# Surrogate-model predictions

Compound	Symmetry	Case	Theory	Remark	Result
ScPd$_{3}$/ZnS(001) Schottky contact	-	-	ML-r²SCAN	-	interface energy 0.2 J/m²
AlP/In0.125Al0.875As0.75P0.25 on InP(110)	-	-	ML-HSE06 with spin–orbit coupling	this method failed a lab check	electron barrier from the first layer into the second 0.4 eV
monoclinic Al$_{2}$O$_{3}$(100) grown on BaMg$_{2}$Sb$_{2}$(0001)	-	-	ML-r²SCAN+rVV10 with HSE06 band edges	-	valence offset (film less substrate) -4.3 eV
TbSbP	P4/nmm, no. 129	neutral V$_\text{P}$ center, in the phosphorus-rich limit	ML-r²SCAN+rVV10	-	formation energy 1.4 eV
Sc$_{2}$Y$_{2}$P	P4/mmm, no. 123	(112) surface	ML-GGA-PBEsol	-	surface energy 1.1 J/m2
CaInAlSe4	C2221	-	ML-HSE	-	electronic permittivity 5.9
film of PdCoO$_{2}$(01$\bar{1}$2) on CdZnTe$_{2}$(112) [zincblende (110)]	-	-	ML-r²SCAN+rVV10	this method failed a lab check	work of separation 0.8 J/m²
KPCl$_{6}$	C2/c, no. 15	-	ML-r²SCAN+rVV10	-	mean electron effective mass 1.6 m_e
two-layer NiAsTe$_{3}$ slab	-	-	ML-r²SCAN+rVV10	this method failed a lab check	work of separation 0.39 J/m²
interface between NbW and HfO$_{2}$	-	-	ML-r²SCAN	a learned potential made the glass; this method failed a lab check	effective work function 3.8 eV
amorphous Al66Si30Ca4 oxide	-	-	ML-r²SCAN	a learned potential made the glass	static dielectric constant 7.1
NaLi6IrO6	C2/m	Si on Ir's site	ML-r²SCAN+rVV10 with HSE06 band edges	further charges may be stable	transition level above valence band (+1/0) 0.7 eV
Hf$_{0.78}$Y$_{0.22}$O$_{0.793}$N$_{0.732}$ glass	-	-	ML-r²SCAN+rVV10	a learned potential made the glass	density 8.9 g/cm³
SnV2O4	I41/a	neutral V vacancy, V-rich	ML-r²SCAN	-	formation energy 2.2 eV
interface between Ru$_{3}$Al and Al$_{2}$O$_{3}$, with 2 interfacial O atoms per nm²	-	-	ML-r²SCAN	a learned potential made the glass	unrelaxed work of separation 1.9 J/m²
Mg$_{2}$Co$_{3}$Sn	R$\bar{3}$m, no. 166	(10$\bar{1}$10) surface	ML-r²SCAN	-	surface energy 1.4 J/m2